Task: estimate the ML-r2SCAN meta-GGA result for non-crystalline boron silicon oxynitride (Si/(B+Si) = 0.42, N/(N+O) = 0.35) (remark: a learned potential made the glass).
Answer: static relative permittivity εr 4.40

Q: What does ML-r2SCAN meta-GGA give for non-crystalline silicon aluminum zirconium yttrium oxynitride (Al/(Si+Al+Zr+Y) = 0.22, Zr/(Si+Al+Zr+Y) = 0.16, Y/(Si+Al+Zr+Y) = 0.06, N/(N+O) = 0.81) (remark: a learned potential made the glass)?
A: The static relative permittivity εr is 12.5.

Q: What does ML-r2SCAN meta-GGA give for amorphous P40Si60 at 2.738 g/cm³ (remark: a learned potential made the glass)?
A: The static relative permittivity εr is 18.7.

Task: estimate the ML-r2SCAN meta-GGA result for non-crystalline lanthanum strontium tantalum tungsten oxynitride (Sr/(La+Sr+Ta+W) = 0.24, Ta/(La+Sr+Ta+W) = 0.22, W/(La+Sr+Ta+W) = 0.16, N/(N+O) = 0.44) (remark: a learned potential made the glass).
Answer: static relative permittivity εr 19.1

Q: What does ML-r2SCAN meta-GGA give for amorphous Ti63Ta23Cu14 oxide (remark: a learned potential made the glass)?
A: The static relative permittivity εr is 26.1.

Task: estimate the ML-r2SCAN meta-GGA result for non-crystalline silicon-nitrogen-hydrogen (25 at.% Si, 13 at.% N and 62 at.% H, ρ = 2.176 g/cm³) (remark: a learned potential made the glass).
Answer: static relative permittivity εr 6.79

Q: What does ML-r2SCAN meta-GGA give for non-crystalline Se₀.₅₉Ge₀.₂₈As₀.₁Te₀.₀₃ (remark: a learned potential made the glass)?
A: The static relative permittivity εr is 9.7.

Task: estimate the ML-r2SCAN meta-GGA result for amorphous Si66Na20Al7Ge7 oxide (remark: a learned potential made the glass).
Answer: static relative permittivity εr 5.11

Q: What does ML-r2SCAN meta-GGA give for non-crystalline Al₀.₄₉Hf₀.₃₅Zr₀.₁₆O₁.₇₅ (remark: a learned potential made the glass)?
A: The static relative permittivity εr is 14.8.

Task: estimate the ML-r2SCAN meta-GGA result for amorphous In76Si16Sn8 oxide (remark: a learned potential made the glass).
Answer: static relative permittivity εr 14.1

Q: What does ML-r2SCAN meta-GGA give for non-crystalline Al₀.₃₉Te₀.₃₂Zr₀.₂₉O₁.₈ (remark: a learned potential made the glass)?
A: The static relative permittivity εr is 14.8.

Task: estimate the ML-r2SCAN meta-GGA result for non-crystalline Ta₀.₆₃Li₀.₃₇O₁.₇₆ (remark: a learned potential made the glass).
Answer: static relative permittivity εr 16.9

Task: estimate the ML-r2SCAN meta-GGA result for amorphous Al56Hf37Nb7 oxide (remark: a learned potential made the glass).
Answer: static relative permittivity εr 13.7

Q: What does ML-r2SCAN meta-GGA give for amorphous Si55Ti38W7 oxide (remark: a learned potential made the glass)?
A: The static relative permittivity εr is 7.8.

Task: estimate the ML-r2SCAN meta-GGA result for non-crystalline silicon boron aluminum oxynitride (B/(Si+B+Al) = 0.37, Al/(Si+B+Al) = 0.25, N/(N+O) = 0.33) (remark: a learned potential made the glass).
Answer: static relative permittivity εr 5.76

Task: estimate the ML-r2SCAN meta-GGA result for non-crystalline SnInGaOx (Sn:In:Ga = 71:17:12) (remark: a learned potential made the glass).
Answer: static relative permittivity εr 14.6

Task: estimate the ML-r2SCAN meta-GGA result for non-crystalline Se₀.₅₅P₀.₄₅ (remark: a learned potential made the glass).
Answer: static relative permittivity εr 9.7

Q: What does ML-r2SCAN meta-GGA give for amorphous Zr53Al30Zn17 oxide (remark: a learned potential made the glass)?
A: The static relative permittivity εr is 17.9.

Q: What does ML-r2SCAN meta-GGA give for non-crystalline aluminum hafnium silicon lanthanum oxynitride (Hf/(Al+Hf+Si+La) = 0.2, Si/(Al+Hf+Si+La) = 0.17, La/(Al+Hf+Si+La) = 0.17, N/(N+O) = 0.23) (remark: a learned potential made the glass)?
A: The static relative permittivity εr is 13.7.

Q: What does ML-r2SCAN meta-GGA give for non-crystalline Al₀.₄₈Hf₀.₄Si₀.₁₂O₁.₇₆ (remark: a learned potential made the glass)?
A: The static relative permittivity εr is 11.8.

Task: estimate the ML-r2SCAN meta-GGA result for non-crystalline Se₀.₇₆Sb₀.₁₉P₀.₀₅ (remark: a learned potential made the glass).
Answer: static relative permittivity εr 17.2

Task: estimate the ML-r2SCAN meta-GGA result for amorphous Sr44Cu41Ta15 oxide (remark: a learned potential made the glass).
Answer: static relative permittivity εr 14.1

Task: estimate the ML-r2SCAN meta-GGA result for non-crystalline Nb₀.₇₅K₀.₂₅O₂ (remark: a learned potential made the glass).
Answer: static relative permittivity εr 18.5

Q: What does ML-r2SCAN meta-GGA give for amorphous In6S94 (remark: a learned potential made the glass)?
A: The static relative permittivity εr is 5.80.

Q: What does ML-r2SCAN meta-GGA give for non-crystalline Si₀.₄₄Al₀.₄Mg₀.₁₆O₁.₆₄ (remark: a learned potential made the glass)?
A: The static relative permittivity εr is 6.35.

Q: What does ML-r2SCAN meta-GGA give for amorphous In52Zn30Ga18 oxide (remark: a learned potential made the glass)?
A: The static relative permittivity εr is 14.6.

Q: What does ML-r2SCAN meta-GGA give for non-crystalline Se₀.₃₃Ge₀.₂₈Ga₀.₂Te₀.₁₉ (remark: a learned potential made the glass)?
A: The static relative permittivity εr is 18.6.

Q: What does ML-r2SCAN meta-GGA give for non-crystalline B₀.₅₂Zn₀.₄₈O₁.₂₆ (remark: a learned potential made the glass)?
A: The static relative permittivity εr is 8.0.

Task: estimate the ML-r2SCAN meta-GGA result for non-crystalline Al₀.₇₅Si₀.₁₇B₀.₀₈O₁.₅₉ (remark: a learned potential made the glass).
Answer: static relative permittivity εr 7.28

Task: estimate the ML-r2SCAN meta-GGA result for non-crystalline Ge₀.₃₆Ta₀.₂₆Hf₀.₂₄Zr₀.₁₄O₂.₁₃ (remark: a learned potential made the glass).
Answer: static relative permittivity εr 13.5

Task: estimate the ML-r2SCAN meta-GGA result for amorphous La96Ti4 oxide (remark: a learned potential made the glass).
Answer: static relative permittivity εr 26.5

Q: What does ML-r2SCAN meta-GGA give for amorphous La79Ta21 oxide (remark: a learned potential made the glass)?
A: The static relative permittivity εr is 24.9.